## InSb2N [P4/mmm], (110) surface
ML-DFT-PBEsol results
work function: 4.20 eV